Estimates for ideal, clean interfaces

| formula | theory | remark | interfacial work of separation [J m⁻²] |
|---|---|---|---|
| trigonal Ni2In3(01-11) deposited on B2 TlCl(110) | surrogate r2SCAN+rVV10 | this method failed a lab check: work of separation | 0.57 |